Approximate values from a learned model for known or invented materials (not first-principles results)

ML-r²SCAN run on K2CdGeS4 (C2) finished: clamped-ion permittivity ε∞ computed with the r2SCAN functional = 4.1
ML-r²SCAN run on HfGaF7 (P2_1, no. 4) finished: high-frequency dielectric constant = 2.3